Every entry in this file is a machine-learned estimate of what the listed functional would return, not a calculated or measured result. Some random noise has been added.

Note that the ML-predicted HSE06 hybrid DFT association energy for neutral defects (positive if bound) for Se_O–Co_Al in alpha-alumina (#167) is 1.8 eV.
The ML-predicted HSE06 hybrid DFT binding energy of the complex (isolated defects minus complex) for neutral defects for Bi on N's site next to Re on B's site in BN (F-43m) is 2.2 eV.
Within ML-predicted HSE06 hybrid DFT, the pair binding energy (neutral pair from neutral constituents, energy cost of separating the pair) for a Cr–Fe defect pair (Crᵢ–Fe(Al)) in aluminum nitride (AlN) comes to 2.2 eV.
The short answer is that the ML-predicted HSE06 hybrid DFT E_bind (positive means attraction) for neutral pair from neutral constituents for a vacancy of As next to interstitial B in zinc-blende AlAs (F-43m) is about 4.6 eV.
The ML-predicted HSE06 hybrid DFT number for the binding energy (positive if they attract) (between neutral defects) of a S interstitial defect neighboring a H substitutional on P in GaP is about 3.6 eV.
Going by ML-predicted HSE06 hybrid DFT, the pair binding energy for neutral defects (positive means attraction) for Si on O's site next to interstitial H in theta-Al2O3 (C2/m) should be about 2.6 eV.
Here the pairwise binding energy for the Ni_Mo substitutional defect as a nearest neighbour of the Fe adatom in ML MoSe₂ (remark: all defects neutral) is given by ML-predicted HSE06 hybrid DFT as 3.3 eV.
Property: complex binding energy (neutral pair from neutral constituents, positive means attraction); system: a pair made of interstitial molybdenum and substitutional palladium on the lanthanum site in A-lanthanum(III) oxide; ML-predicted HSE06 hybrid DFT value: 3.2 eV.
With the ML-predicted HSE06 hybrid DFT functional, the E_b (> 0 is attractive) for neutral pair from neutral constituents for a vacancy–Br defect pair (v(C)–Br(C)) in 4H-silicon carbide works out to 3.3 eV.
In the ML-predicted HSE06 hybrid DFT description of Si on O's site next to Y on Sr's site in tetragonal SrTiO3 (I4/mcm), the binding energy (positive if they attract) (between neutral defects) is 1.3 eV.
Modelling the Cr-vacancy pair (Cr_{Al}–Vac_{Al}) in wurtzite AlN (P6₃mc) with ML-predicted HSE06 hybrid DFT, one finds that the binding energy (positive if they attract) (between neutral defects) is about 2.1 eV.
In ML-predicted HSE06 hybrid DFT, the Eb (neutral defects, isolated defects minus complex) associated with Na on the Sc site paired with a S interstitial in cubic scandium(III) oxide is about 2.5 eV.
Entry for Au at an interstitial site paired with Zr at an interstitial site in 2H-tungsten(IV) selenide: ML-predicted HSE06 hybrid DFT complex binding energy (neutral defects, positive if bound) = 0.98 eV.
If ML-predicted HSE06 hybrid DFT is used for a native oxygen interstitial adjacent to a zinc interstitial in θ-Al2O3 (#12), the resulting Eb (neutral defects, energy cost of separating the pair) is about 3.8 eV.
The value we adopt for the ML-predicted HSE06 hybrid DFT binding energy of the complex (neutral defects, positive = bound) of Al on W's site next to Li on W's site in 2H-WS2 (P63/mmc) is 0.59 eV.
